Estimates, from a fitted model

Columns: ML-estimated θ_D [kelvin]; ML-estimated coefficient of thermal expansion [×10⁻⁶ K⁻¹]; ML-estimated atomic volume [Å³]
Co4SeS3, 340 13 14.6
SrSi2Ir2, 330 11 17.5
As5Cr3, 380 13 16.1
NaSe2Y, 270 18 25
LaCuSn2Au4, 170 17 20
La3Sb4Pt3, 220 13 24
Eu2AlGe3, 250 15 24
ZrN0.504F0.056, 400 7.7 15.5